Parameter used for NaAs — ML-estimated formation enthalpy: -0.31 eV per atom